Estimated by a model fitted to DFT

We ran ML-r2SCAN+rVV10 on hexagonal Ru$_{7}$B$_{3}$(11$\bar{2}$0) deposited on cubic HfRu(100) and found that its ideal work of separation is 5.6 J/m². We ran ML-r2SCAN+rVV10 on fcc Pd(100) deposited on chalcopyrite CaGeN$_{2}$(001) (remark: this method failed a lab check: work of separation) and found that its ideal work of separation is 2.7 J/m². We ran ML-r2SCAN+rVV10 on fcc Pd(111) deposited on hexagonal PdTe(0001) and found that its ideal work of separation is 2.5 J/m². We ran ML-r2SCAN+rVV10 on matlockite-type PbBrF(001) deposited on cubic RbMnF$_{3}$(100) and found that its ideal work of separation is 0.4 J/m². When P63/mmc C(0001) on Pm-3m ScAl3(111) is calculated with ML-r2SCAN+rVV10, the ideal work of separation is 0.4 J/m². We ran ML-r2SCAN+rVV10 on hexagonal Zr(0001) deposited on tetragonal TiSb$_{2}$(112) and found that its ideal work of separation is 3.2 J/m². When Pm-3m ZrRu(100) on P42/mnm Bi2MgO6(100) is calculated with ML-r2SCAN+rVV10 (remark: this method failed a lab check: work of separation), the ideal work of separation is 7 J/m². We ran ML-r2SCAN+rVV10 on B$_{27}$-TiB(001) deposited on hexagonal Cd(0001) and found that its ideal work of separation is 2.1 J/m². We ran ML-r2SCAN+rVV10 on hexagonal Nb$_{3}$S$_{4}$(10$\bar{1}$0) deposited on orthorhombic CaTi$_{2}$O$_{4}$(010) and found that its ideal work of separation is 1.7 J/m². We ran ML-r2SCAN+rVV10 on Ga(010)/B-terminated NbB$_{2}$(0001) (aluminium diboride type) (remark: this method has passed no lab check, and failed one on pairs that react) and found that its ideal work of separation is 2.4 J/m². We ran ML-r2SCAN+rVV10 on cubic AcH$_{2}$(110) deposited on hexagonal Co(0001) and found that its ideal work of separation is 1.6 J/m². We ran ML-r2SCAN+rVV10 on P4132 Mo3Al2C(100) on Pn-3m Ag2O(100) (remark: this method failed a lab check: work of separation) and found that its ideal work of separation is 4.2 J/m². When RuAl(110)/CaWO$_{4}$(001) (scheelite type) is calculated with ML-r2SCAN+rVV10 (remark: this method failed a lab check: a work of adhesion's change between two substrates), the ideal work of separation is 0.9 J/m². When hexagonal WS$_{2}$(0001) deposited on cubic CeO$_{2}$(111) is calculated with ML-r2SCAN+rVV10, the ideal work of separation is 0.4 J/m². When hexagonal Co(0001) deposited on orthorhombic CoB(210) is calculated with ML-r2SCAN+rVV10, the ideal work of separation is 4.3 J/m². When cubic GaAs(110) deposited on cubic ZnS(100) is calculated with ML-r2SCAN+rVV10, the ideal work of separation is 0.5 J/m². We ran ML-r2SCAN+rVV10 on Cu$_{3}$Au(111)/Si-terminated CoSi(111) (FeSi type) (remark: this method has passed no lab check, and failed one on pairs that react) and found that its ideal work of separation is 3 J/m². We ran ML-r2SCAN+rVV10 on cubic BaNbO$_{3}$(111) deposited on hexagonal K$_{3}$P(10$\bar{1}$0) (remark: this method failed a lab check: work of separation) and found that its ideal work of separation is 1.2 J/m². We ran ML-r2SCAN+rVV10 on monoclinic CuAl(10$\bar{1}$) deposited on tetragonal PrOCl(001) (remark: this method failed a lab check: work of separation) and found that its ideal work of separation is 0.4 J/m². We ran ML-r2SCAN+rVV10 on orthorhombic CoGe$_{2}$(111) deposited on fcc Cu(111) and found that its ideal work of separation is 2.5 J/m². When fcc Cu(111) deposited on β-PbF$_{2}$(111) is calculated with ML-r2SCAN+rVV10 (remark: this method failed a lab check: work of separation), the ideal work of separation is 0.7 J/m². We ran ML-r2SCAN+rVV10 on Pnma PdGe(101) on Pnma Cr3C(010) and found that its ideal work of separation is 4.2 J/m². When β′-NbRu(110) deposited on tetragonal W$_{5}$Si$_{3}$(101) is calculated with ML-r2SCAN+rVV10, the ideal work of separation is 4.7 J/m². When Na(110)/Li$_{2}$O(111) (antifluorite type) is calculated with ML-r2SCAN+rVV10 (remark: this method failed a lab check: a work of adhesion's change between two substrates), the ideal work of separation is 0.2 J/m². When trigonal ZrS$_{2}$(0001) deposited on rhombohedral CaUO$_{4}$(01$\bar{1}$2) is calculated with ML-r2SCAN+rVV10, the ideal work of separation is 0.3 J/m². When Cmcm YSi(111) on P-3m1 Pr2O3(0001) is calculated with ML-r2SCAN+rVV10 (remark: this method failed a lab check: work of separation), the ideal work of separation is 1.3 J/m². We ran ML-r2SCAN+rVV10 on orthorhombic SrNbO$_{3}$(010) deposited on orthorhombic LaGaO$_{3}$(001) (remark: this method failed a lab check: work of separation) and found that its ideal work of separation is 2 J/m². We ran ML-r2SCAN+rVV10 on Pm-3m RuAl(100) on Pnma Ru4Si3(001) and found that its ideal work of separation is 4.9 J/m². When C2/c Nb2O5(100) on P63/mmc Na3Sb(10-10) is calculated with ML-r2SCAN+rVV10, the ideal work of separation is 0.9 J/m². When P4/mmm TiAl(110) on F-43m BN(110) is calculated with ML-r2SCAN+rVV10 (remark: this method failed a lab check: work of separation), the ideal work of separation is 2 J/m². We ran ML-r2SCAN+rVV10 on hexagonal MnBi(10$\bar{1}$0) deposited on tetragonal Nb$_{5}$Si$_{3}$(110) and found that its ideal work of separation is 2.2 J/m². We ran ML-r2SCAN+rVV10 on orthorhombic Ru$_{5}$Si$_{3}$(010) deposited on rhombohedral InSe(0001) (remark: this method failed a lab check: work of separation) and found that its ideal work of separation is 0.8 J/m².